Estimates for ideal, clean interfaces

TiTe₂(0001) (P3̄m1)/NbB(010) (Cmcm) interface / ML-predicted r²SCAN+rVV10 / work of separation 2.13 J/m²
SrCO₃(001) (Pnma)/CaCO₃(101̄1) (R3̄c) interface / ML-predicted r²SCAN+rVV10 / work of separation 0.95 J/m²
RuAl(110) on top of Al-ended 211 MAX-type Nb₂AlC(0001) / ML-predicted r²SCAN+rVV10 (remark: this method has passed no lab check, and failed one on pairs that react) / work of separation 4.25 J/m²
NiTiO₃(0001) (R3̄)/Sb₂Te₃(0001) (R3̄m) interface / ML-predicted r²SCAN+rVV10 / work of separation 0.65 J/m²
RuAl(100) (Pm3̄m)/PdS(001) (P4₂/m) interface / ML-predicted r²SCAN+rVV10 (remark: this method failed a lab check: work of separation) / work of separation 3.49 J/m²
Pt(110) (Fm3̄m)/Nb(111) (Im3̄m) interface / ML-predicted r²SCAN+rVV10 / work of separation 6.42 J/m²
I4/mcm Mo2B(211) on P63/mmc NbSe2(0001) / ML-predicted r²SCAN+rVV10 / work of separation 2 J/m²
V₃B₄(001) (Immm)/MnAs(101̄1) (P6₃/mmc) interface / ML-predicted r²SCAN+rVV10 / work of separation 3.25 J/m²